Predictions of a model fitted to DFT for real and hypothetical materials (not calculations):

When Ta<sub>9</sub>B<sub>2</sub>Os<sub>2</sub>Au<sub>3</sub> in P4/mmm is calculated with ML-DFT (r2SCAN), the cohesive energy with SOC is 6.99 eV per atom. When mercury beryllium sulfide (HgBeS<sub>2</sub>) in Pna2<sub>1</sub> is calculated with ML-DFT (r2SCAN), the cohesive energy with SOC is 3.25 eV per atom. When LaV<sub>2</sub>Bi<sub>26</sub>PdRh<sub>7</sub> in I4/mmm is calculated with ML-r2SCAN+rVV10, the cohesive energy with SOC is 3.18 eV per atom. We ran ML-DFT (r2SCAN) on FrKTeF6 in P312 and found that its cohesive energy with SOC is 3.51 eV per atom. When scandium iridium germanide (ScIr<sub>4</sub>Ge<sub>2</sub>) in P4<sub>2</sub>/mnm is calculated with ML-DFT (r2SCAN), the cohesive energy with SOC is 5.82 eV per atom. When intermetallic Ni<sub>3</sub>AgMg<sub>2</sub> in P4/mmm is calculated with ML-DFT (r2SCAN), the cohesive energy with SOC is 3.41 eV per atom. When Sb<sub>2</sub>O<sub>2</sub>(TeO<sub>3</sub>) in Aem2 is calculated with ML-r2SCAN+rVV10, the cohesive energy with SOC is 3.99 eV per atom. We ran ML-DFT (r2SCAN) on RbK3Cu12Se8 in R-3m and found that its cohesive energy with SOC is 3.38 eV per atom. When bismuth phosphide (BiP<sub>3</sub>) in Pmm2 is calculated with ML-r2SCAN+rVV10, the cohesive energy with SOC is 3.03 eV per atom. We ran ML-DFT (r2SCAN) on Tm<sub>5</sub>Te<sub>2</sub>Se<sub>6</sub> in P4<sub>2</sub>/m and found that its cohesive energy with SOC is 4.94 eV per atom. We ran ML-DFT (r2SCAN) on intermetallic Mn<sub>9</sub>Fe<sub>3</sub>Co<sub>15</sub>Pd<sub>4</sub> in P4/mmm and found that its cohesive energy with SOC is 4.35 eV per atom. We ran ML-DFT (r2SCAN) on lanthanum palladium platinum silicide (La<sub>2</sub>PdPt<sub>3</sub>Si<sub>4</sub>) in P-4m2 and found that its cohesive energy with SOC is 5.73 eV per atom.